Read every value below as a machine-learned estimate of what the stated method would give, not as a calculation or measurement. Some random noise has been added.

Next is a monovacancy with one Al substituted in its first shell in diamond cubic Si (Fd-3m) after capturing the Ta_i defect, where ML-HSE06 puts the sequential binding energy (energy with which the preformed neutral cluster holds one further neutral interstitial) at 2.52 eV.
In the case of the vacancy-dopant cluster BeS3V in diamond-cubic Ge (Fd-3m), the full dissociation energy (cost of separating the cluster into a vacancy and individual dopants, all neutral) from ML-HSE06 is 7.6 eV.
Result for one Na atom in an interstitial position held at a vacant site bordered by four Bi in substitutional positions in germanium, ML-HSE06 level, sequential binding energy (energy with which the preformed neutral cluster holds one further neutral interstitial): about 1.3 eV.
For interstitial Ag next to interstitial Na in diamond cubic Si (Fd-3m), the ML-HSE06 binding energy Eb for neutral defects (positive if bound) is 0.9 eV.
ML-HSE06 cumulative binding energy for the S3InV cluster in diamond cubic Si (Fd-3m) (remark: all defects neutral): 9.21 eV.
